Surrogate-model predictions

Compound, Symmetry, Case, Theory, Result
m-hafnium oxide, -, defect pair of Li at an interstitial site and a substitutional Be impurity at the Hf site, ML-predicted HSE06, binding energy (positive if they attract) (between neutral defects) 5.54 eV
gallium arsenide (GaAs), -, defect pair of H at an interstitial site and a substitutional P impurity at the Ga site, ML-HSE06, binding energy (positive if they attract) (between neutral defects) 1.66 eV
4H-silicon carbide, -, defect pair of a substitutional O impurity at the C site and a substitutional F impurity at the C site, estimated HSE06, binding energy (positive if they attract) (F_C(+1) + O_C(0) → F_C–O_C(+1)) 1.34 eV
silicon (Si), -, defect pair of substitutional Te and substitutional Sc, estimated HSE06, binding energy (positive if they attract) (Sc_Si(-1) + Te_Si(+2) → Sc_Si–Te_Si(+1)) 1.53 eV
sapphire (alumina), -, defect pair of a substitutional P impurity at the Al site and a substitutional Hf impurity at the Al site, estimated HSE06, binding energy (positive if they attract) (Hf_Al(-1) + P_Al(-2) → Hf_Al–P_Al(-3)) 2.97 eV
magnesium oxide (MgO), -, defect pair of Co at an interstitial site and a substitutional As impurity at the O site, ML-HSE06, binding energy (positive if they attract) (As_O(+3) + Co_i(+2) → As_O–Co_i(+5)) -1.05 eV
HfSiO4, I41/amd, Mg on Si's site next to Y on Hf's site, ML-estimated HSE06, binding energy (positive if they attract) (Mg_Si(-2) + Y_Hf(-1) → Mg_Si–Y_Hf(-3)) -0.79 eV
C, Fd-3m, Zn on C's site next to interstitial Mn, ML-predicted HSE06, binding energy (positive if they attract) (between neutral defects) 6.69 eV
baddeleyite (zirconia), -, defect pair of N at an interstitial site and a substitutional P impurity at the Zr site, surrogate HSE06, binding energy (positive if they attract) (P_Zr(+1) + N_i(-2) → P_Zr–N_i(-1)) 1.74 eV
quartz-type germanium dioxide, -, defect pair of C at an interstitial site and a substitutional Al impurity at the Ge site, ML-estimated HSE06, binding energy (positive if they attract) (Al_Ge(-1) + C_i(+1) → Al_Ge–C_i(0)) 1.39 eV
2H-molybdenum disulfide, P63/mmc, defect pair of a S-site vacancy and a substitutional Zr impurity at the Mo site, ML-estimated HSE06, binding energy (positive if they attract) (Zr_Mo(-2) + v_S(0) + h⁺ → Zr_Mo–v_S(-1)) 0.45 eV
monoclinic ordered Hf0.5Zr0.5O2, Pc, "defect pair of Li at an interstitial site and a substitutional As impurity at the Hf site, alloy in an ordered configuration", ML-predicted HSE06, binding energy (positive if they attract) (As_Hf(-3) + Li_i(+1) → As_Hf–Li_i(-2)) 1.24 eV
zinc oxide (ZnO), -, defect pair of F at an interstitial site and C at an interstitial site, ML-HSE06, binding energy (positive if they attract) (C_i(0) + F_i(-1) → C_i–F_i(-1)) 0.68 eV
α-quartz SiO2, P3221, Ge on Si's site next to interstitial C, estimated HSE06, binding energy (positive if they attract) (Ge_Si(0) + C_i(-2) → Ge_Si–C_i(-2)) 0.98 eV
beta-silicon nitride, P63/m, defect pair of a substitutional Te impurity at the N site and a substitutional P impurity at the Si site, ML-predicted HSE06, binding energy (positive if they attract) (P_Si(-1) + Te_N(+1) → P_Si–Te_N(0)) 2.4 eV
hexagonal boron nitride, -, defect pair of Mn at an interstitial site and a substitutional C impurity at the B site, surrogate HSE06, binding energy (positive if they attract) (C_B(+1) + Mn_i(+1) → C_B–Mn_i(+2)) -0.58 eV
bixbyite indium oxide, Ia-3, defect pair of Fe at an interstitial site and a substitutional Ti impurity at the In site, ML-HSE06, binding energy (positive if they attract) (between neutral defects) 0.15 eV
zinc-blende Si0.5Ge0.5, F-43m, "defect pair of a Ge-site vacancy and a substitutional In impurity at the Si site, alloy in an ordered configuration", ML-HSE06, binding energy (positive if they attract) (Fermi level at mid-gap) 1.36 eV
gallium nitride (GaN), -, defect pair of Mn at an interstitial site and Cr at an interstitial site, ML-predicted HSE06, binding energy (positive if they attract) (Cr_i(+3) + Mn_i(+2) → Cr_i–Mn_i(+5)) -1.68 eV
2H-tungsten diselenide, -, defect pair of Na at an interstitial site and a substitutional Ca impurity at the W site, estimated HSE06, binding energy (positive if they attract) (Fermi level at the valence band's top) 0.38 eV
aluminum nitride (AlN), -, defect pair of interstitial N and a substitutional Se impurity at the N site, surrogate HSE06, binding energy (positive if they attract) (Se_N(+1) + N_i(-3) → Se_N–N_i(-2)) 2.06 eV
InGaZnO4, P2/m, "Sn on In's site next to Te on O's site, an ordered alloy", ML-predicted HSE06, binding energy (positive if they attract) (between neutral defects) -0.04 eV